2L-AgTe3 was studied in ML-r²SCAN+rVV10 (remark: this method failed a lab check), where its W_sep equals 0.454 J m-2. bilayer Hf2TlS3 was studied in ML-r²SCAN+rVV10 (remark: this method failed a lab check), where its W_sep equals 0.394 J m-2. bilayer CaI2(H2Se)2 was studied in ML-r²SCAN+rVV10 (remark: this method failed a lab check), where its W_sep equals 0.216 J m-2. 2L-MnCl2 was studied in ML-r²SCAN+rVV10 (remark: this method failed a lab check), where its W_sep equals 0.188 J m-2. Within ML-r²SCAN+rVV10, bilayer V2PdSe6 (remark: this method failed a lab check) is found to have a W_sep of 0.378 J m-2. Within ML-r²SCAN+rVV10, 2L-GaGeS (remark: this method failed a lab check) is found to have a W_sep of 0.253 J m-2. 2L-Bi2SeS2 was studied in ML-r²SCAN+rVV10 (remark: this method failed a lab check), where its W_sep equals 0.273 J m-2. 2L-NiTh4F2H8O4 was studied in ML-r²SCAN+rVV10 (remark: this method failed a lab check), where its W_sep equals 0.512 J m-2. Within ML-r²SCAN+rVV10, 2L-TaMnTe3 (remark: this method failed a lab check) is found to have a W_sep of 0.327 J m-2. Within ML-r²SCAN+rVV10, bilayer Pd2SbTe2 (remark: this method failed a lab check) is found to have a W_sep of 0.591 J m-2. Within ML-r²SCAN+rVV10, bilayer YTe2S (remark: this method failed a lab check) is found to have a W_sep of 0.390 J m-2. Within ML-r²SCAN+rVV10, bilayer BiSSe (remark: this method failed a lab check) is found to have a W_sep of 0.350 J m-2. Within ML-r²SCAN+rVV10, bilayer ThNI (remark: this method failed a lab check) is found to have a W_sep of 0.277 J m-2. Within ML-r²SCAN+rVV10, 2L-NdS2 (remark: this method failed a lab check) is found to have a W_sep of 0.378 J m-2. 2L-NiGeI was studied in ML-r²SCAN+rVV10 (remark: this method failed a lab check), where its W_sep equals 0.302 J m-2. 2L-TaOsSe4 was studied in ML-r²SCAN+rVV10 (remark: this method failed a lab check), where its W_sep equals 0.356 J m-2.